Properties predicted by machine learning for real and hypothetical materials (not first-principles results).

ML-r2SCAN+rVV10 predicts that C13H13FO4S (P-1, triclinic) has an estimated band gap of 3.53 eV.

ML-r2SCAN+rVV10 gives PaSbS4 (C2/m) a formation energy of -1.11 eV/atom.

ML-r2SCAN+rVV10 gives a dilute Ge solute in As (R-3m, rhombohedral) a heat of solution from its element of 0.17 eV.

ML-rev-vdW-DF2 gives TiGaB7Se10 (R-3m) a formation energy of -0.28 eV/atom.

ML-r2SCAN+rVV10 with HSE06 band edges predicts that t-HfO2(001)/trigonal SrMg2As2(10-11) has a valence offset (film less substrate) of -4.51 eV.

ML-r2SCAN+rVV10 with HSE06 band edges gives nickel(111) deposited on scheelite-structured calcium tungstate (001) an electron barrier of 1.36 eV.

ML-r2SCAN+rVV10 predicts that Bi2Na (P-421m, tetragonal) has an estimated band gap of 0.00 eV.

ML-r2SCAN+rVV10 with HSE06 band edges predicts that the MgCu2-type ZrW2(110)/orthorhombic zinc silicon nitride (010) interface (remark: this method failed a lab check) has an electron barrier of 2.05 eV.

ML-r2SCAN predicts that Ru2ZnSi8 (C2/m) has a bulk modulus of 144 GPa.

ML-r2SCAN predicts that La2O2(MoO4) (C2/c) has an electronic permittivity of 4.28.

ML-r2SCAN+rVV10 with HSE06 band edges gives Fm-3m BaO(100) on Pnma YF3(010) a valence offset (film less substrate) of 5.81 eV.

an ML model of a dielectric-dependent hybrid with spin–orbit coupling predicts that the interface of lanthanum gallate with Ag0.5K0.5TaO3, strained to La0.5Bi0.5Al0.25Sc0.75O3 (001) (remark: this method failed a lab check) has a hole barrier from the first layer into the second of -0.24 eV.

ML-r2SCAN gives a dilute Ru solute in Au (P6/mmm, hexagonal) a heat of solution from its element of 1.35 eV.

ML-r2SCAN predicts that the Co3Zr(111) surface (Pm-3m, cubic) has a surface energy of 2.01 J/m2.

ML-r2SCAN predicts that HfCuSiP (P-1) has a resistivity at 300 K of 19.7 μΩ cm.

ML-HSE06 with spin–orbit coupling predicts that In0.1875Al0.125Ga0.6875P/Al0.875Ga0.125As0.3125P0.6875 on Al0.125Ga0.875P(001) (remark: this method failed a lab check) has a hole barrier from the first layer into the second of 0.25 eV.

ML-r2SCAN+rVV10 predicts that CdPb2O2ICl (Cm, monoclinic) (remark: without LO-TO splitting) has a highest zone-center phonon of 478 cm-1.

ML-r2SCAN+rVV10 with HSE06 band edges gives Ba on K's site in K3OI (Pm-3m) (remark: further charges may be stable) a transition level above valence band (+1/0) of 2.18 eV.

ML-r2SCAN predicts that WTaAgO6 (Ima2, orthorhombic) (remark: without LO-TO splitting) has a highest zone-center phonon of 994 cm-1.

ML-r2SCAN gives CsTm4Tl3Se6S2 (Pc) (remark: without LO-TO splitting) a highest zone-center phonon of 266 cm-1.

ML-r2SCAN+rVV10 predicts that a-Si0.89La0.06Ba0.03B0.02O1.356N0.383 (remark: a learned potential made the glass) has a Young's modulus of 91 GPa.

ML-r2SCAN+rVV10 predicts that platinum ditelluride monolayer/rhenium(10-10) has a unrelaxed work of separation of 2.49 J/m².

ML-r2SCAN predicts that a-Si0.79Ti0.16La0.05O1.18N0.53 (remark: a learned potential made the glass) has a formation energy of -2.33 eV/atom.

ML-r2SCAN+rVV10 predicts that Ca(001) on MgO(001) (rock salt structure) (remark: this method failed a lab check) has a work of separation of 0.42 J/m².

ML-r2SCAN+rVV10 gives MgHg2Se3 (Cc) (remark: without LO-TO splitting) a highest zone-center phonon of 291 cm-1.

ML-r2SCAN predicts that gold in ruthenium at 600 K has a free energy of segregation to grain boundaries of -0.70 eV.

ML-r2SCAN predicts that GdLiO2 (Pnma, orthorhombic) (at 300 K) has an isotopically pure lattice thermal conductivity of 4.9 W/(m K).

ML-HSE06 with spin–orbit coupling gives Zn0.25Cd0.75Se0.3125Te0.6875/Hg0.5Mg0.5Se0.4375Te0.5625 on CdTe(001) (remark: this method failed a lab check) an electron barrier from the first layer into the second of -0.22 eV.

ML-HSE06 with spin–orbit coupling gives the interface of In0.5625Ga0.4375As0.1875P0.75Sb0.0625 with In0.1875Al0.0625Ga0.75As, strained to In0.125Ga0.875As (001) (remark: this method failed a lab check) a hole barrier from the first layer into the second of -0.12 eV.

ML-r2SCAN gives V2Ni3Rh4 (C2/m) an estimated band gap of 0.00 eV.

ML-HSE06 with spin–orbit coupling predicts that PdSc2Na2Se5S (P-1, triclinic) has a hole mass of 0.69 m_e.

ML-r2SCAN+rVV10 predicts that amorphous Al52Si25Ca23 oxide (remark: a learned potential made the glass) has a Young's modulus of 94 GPa.